About these data: all values are estimated by a machine-learned model of the named method and are neither calculated nor measured. Some random noise has been added.

For Nb(110) deposited over 1/2 ML of S on delafossite-type PtCoO2(01-12) (remark: this method has passed no lab check, and failed one on pairs that react), we find the ML-estimated r2SCAN+rVV10 relaxed adhesion energy (work per area to split the interface, minimized over which surface keeps the impurity) to be 0.74 J/m2.
Property: interfacial work of separation (both surfaces relaxed, impurity retained by the one that binds it more strongly); system: Ba(110) bonded to LaB6(111) (calcium hexaboride structure) with C at a coverage of 2.25 ML in between (remark: not checked against measurements); ML-estimated r2SCAN value: 0.66 J/m².
With ML-estimated r2SCAN+rVV10, the film-substrate work of separation (including relaxation, with the impurity remaining on the surface where it is more stable) for a layer of In(101) on a substrate of Mo-ended CuAl2-type Mo2B(001) with 4.9e14 atoms/cm² of Cl sandwiched between them (remark: this method has passed no lab check, and failed one on pairs that react) is 0.88 J/m2.
Using ML-estimated r2SCAN+rVV10, we find that the relaxed separation work for the interface between In(101) and wurtzite-type ZnO(11-20) containing S at a dose of 6.9e14 cm^-2 (remark: this method failed a lab check: a work of adhesion's change between two substrates) is about 1.0 J/m2.
Note on the interface between Ni(111) and HfO2(001) (baddeleyite structure) containing Si at 7.6 atoms per nm² (remark: not checked against measurements): work of separation after relaxation with ML-estimated r2SCAN is 1.4 J/m2.
In the ML-estimated r2SCAN description of a layer of Pb(001) on a substrate of WSi2(110) (molybdenum disilicide structure) with an amount of O equivalent to 1/4 ML sandwiched between them (remark: not checked against measurements), the relaxed work of separation (cost per unit area of detaching the film, with the impurity on the more favourable face) is 1.07 J/m2.
When rock salt-type TaN(110) covered first with 1.1e15 O atoms per square centimetre and then with Co(0001) (remark: not checked against measurements) is treated with ML-estimated r2SCAN, the work of separation after relaxation is 0.97 J/m².
Note on Ru(0001) bonded to Si-ended La2SiO5(010) (X1 oxyorthosilicate structure) with S at a coverage of 0.10 ML in between (remark: not checked against measurements): relaxed film-substrate work of separation with ML-estimated r2SCAN is 0.73 J/m2.
For the separation energy per unit area (after relaxation, impurity kept on the side that minimizes the energy) of Ru(0001) on RuO2(101) (rutile structure) with 8.2 atoms of Cr per square nanometre where the two meet (remark: not checked against measurements), ML-estimated r2SCAN yields 2.7 J/m2.
Applied to the Mg(0001)/W-ended tungsten carbide-type WC(0001) stack with F at 6.1 atoms per nm² between the layers (remark: this method has passed no lab check, and failed one on pairs that react), ML-estimated r2SCAN+rVV10 gives the relaxed film-substrate work of separation as about 2.1 J/m².
For Ca(111) on C-ended tungsten carbide-type WC(0001) with 9.5 atoms/nm² of S between them (remark: this method has passed no lab check, and failed one on pairs that react), the relaxed separation energy per unit area expected from ML-estimated r2SCAN+rVV10 is 0.27 J/m2.
The table lists the ML-estimated r2SCAN work of separation for In(101)/Al-ended Ti2AlN(0001) (211 MAX structure) with S at a dose of 1.3e15 cm^-2 between film and substrate (remark: not checked against measurements) as about 1.3 J/m2.
The ML-estimated r2SCAN work of separation for the interface between Co(0001) and MgGa2O4(001) (spinel structure) containing 1.1e15 atoms/cm² of F (remark: not checked against measurements) is about 0.57 J/m2.
Going by ML-estimated r2SCAN+rVV10, the interfacial work of separation for the Sr(111)-on-Al-ended Ti2AlC(0001) (211 MAX structure) interface carrying 4.8 atoms/nm² of C (remark: this method has passed no lab check, and failed one on pairs that react) should be 1.7 J/m2.
The relaxed work of separation (impurity left on the energetically preferred surface) for the interface between Ru(0001) and Ga-ended 211 MAX-type Ti2GaC(0001) containing Zr impurities at 3.5e14 cm⁻² (remark: this method has passed no lab check, and failed one on pairs that react), according to ML-estimated r2SCAN+rVV10, is about 3.8 J/m².
With ML-estimated r2SCAN+rVV10, the work of separation for the Ag(111)/Mo-ended Mo2B(001) (CuAl2 structure) boundary decorated with 5.4 H atoms per square nanometre (remark: this method has passed no lab check, and failed one on pairs that react) is 2.4 J/m².
